Estimated by a model fitted to DFT

Formula & Functional & Work of separation [J/m²] \\
\hline
MnAs (10$\bar{1}$0)/Tc (10$\bar{1}$1) & ML-predicted r²SCAN+rVV10 & 3.1 \\
Ni$_3$C (10$\bar{1}$4)/HoHg (111) & ML-predicted r²SCAN+rVV10 & 3.44 \\
P63/mmc NiAs(10-10) on P-31m Ta2N(10-10) & ML-predicted r²SCAN+rVV10 & 2.91 \\
NdGa$_2$ (0001)/YB$_4$ (001) & ML-predicted r²SCAN+rVV10 & 3.75 \\